Machine-learning estimates, not calculations

* hexagonal gallium mononitride (space group P6₃mc), diffusion of the P(Ga)-V(Ga) complex, wurtzite, -1 charge state: estimated HSE06 migration barrier 3.75 eV
* SiC (space group F-43m), Cr migration by the interstitial mechanism, 3C, charge +3: ML-r2SCAN migration barrier 3.18 eV
* Al2O3 (space group C2/m), Co migration by the interstitial mechanism, θ-phase, charge +3: ML-estimated r2SCAN migration barrier 1.47 eV
* Si (space group Fd-3m), Se migration by the vacancy mechanism, diamond-cubic, on Si's site, paired with a vacancy of Si, charge -1: ML-estimated r2SCAN migration barrier 1.76 eV